Estimates, from a fitted model

For each compound: ML-estimated characteristic Debye temperature [K]; ML-estimated bulk modulus B [GPa]; ML-estimated mean atomic volume [Å³/atom]; ML-estimated linear expansion coefficient [10⁻⁶/K]; ML-estimated thermal conductivity [W/(m K)]
ZrGeN: 482, 157, 14.62, 8.7, 26.3
Fe5La: 311, 93, 15.59, 11.0, 12.6
LiBH8V4OF4: 474, 58, 8.66, 20.4, 1.93
Sn13La: 187, 51, 27.8, 17.9, 17.7
Sn0.92Si0.08: 204, 51, 28.5, 14.7, 28.4
Os4Eu12Ca: 138, 29.6, 33.0, 21.9, 1.38
As1.91Cu2Sb0.09Sr (space group I4/mmm): 252, 65, 19.09, 18.9, 13.5
Ca0.3Re0.7AlSi: 427, 139, 15.86, 9.2, 7.3
Au2IrCl: 134, 84, 18.92, 13.1, 13.5
Ba2CaSb2: 175, 28.5, 40.1, 16.4, 1.14
PdEu: 173, 57, 24.8, 19.7, 17.1
KSF5: 194, 10.7, 15.94, 42.3, 1.05
GaSnMo: 333, 119, 18.28, 10.5, 5.6
ZrO5: 363, 52, 13.39, 13.8, 3.43
Rh3GaC: 357, 226, 12.54, 9.4, 4.75
Zn13Co0.95Pd0.05: 323, 94, 14.42, 22.3, 47.9
Ga2Pd: 247, 112, 16.74, 13.4, 54
Ba2C2Mn: 216, 41.5, 23.9, 13.8, 2.14
Ti3Y: 344, 80, 20.6, 9.3, 10.3
NbSi2O2: 521, 139, 13.74, 7.2, 11.6
CuNbSeS: 259, 90, 17.82, 11.5, 1.63
Nb0.33Zr0.67: 184, 107, 21.4, 7.8, 14.6
MoAl3Lu2Sm3O15: 466, 155, 12.03, 7.8, 2.04
Cr0.82Rh0.18: 486, 186, 12.63, 10.5, 9.0
Al3RuZr10 (space group P63/mmc, No. 194): 301, 104, 20.8, 9.4, 6.0
Sn2KAs2: 204, 35.9, 28.2, 21.1, 4.72
Ag2In3BO7: 307, 134, 12.87, 9.9, 2.62
ScSrGe3: 283, 61, 22.1, 14.4, 15.7
Mg2.4Ga0.6Bi2: 178, 39.5, 28.6, 15.0, 1.77
Te2Pb (space group Fm-3m): 148, 41.4, 33.5, 17.4, 0.96
V0.31Cr0.69O2: 643, 197, 9.72, 7.5, 7.5
AgAl3Te2As2: 250, 57, 25.7, 6.4, 2.71